Estimates, from a fitted model

For each compound: ML-estimated volume per atom [Å³]; ML-estimated formation enthalpy [eV/atom]
TmInO3: 13.67, -2.95
MgW2Al: 16.20, -0.02
Ti3CoB3: 10.51, -0.84
Hf2Tl7S14: 25.7, -0.66
Co2GeS4: 16.78, -0.52
Mg3S18NbTe2C6: 24.9, -0.36
H3C3S5O5: 14.54, -0.54
Zr9H5IO5: 13.16, -1.80
NaGd(SiO3)2: 12.38, -3.26
Li2Pd2PbF8: 13.19, -2.22
EuBaB5O10: 11.33, -2.98
Ni3PH3Se2O11: 10.74, -1.35
Bi2W3C15Te15 (space group No. 2): 26.0, 0.42
Na3AsS3O: 21.5, -1.13
GdCo2F: 14.72, -1.34
Ba3Ta2Cd0.94Ni0.06O9 (space group No. 164): 14.31, -3.10
Hf3Tl: 21.7, -0.19
Tl2Cd3Se4: 27.3, -0.56
KH7O4: 9.13, -1.21
MnPbO3: 12.13, -1.62
Rb5GeAs3: 35.2, -0.52
RbAlTbP2HO9: 12.71, -2.92
GdAg4P4O7: 14.57, -1.75
Sm0.2Nd0.8P3H5NO10: 11.25, -2.08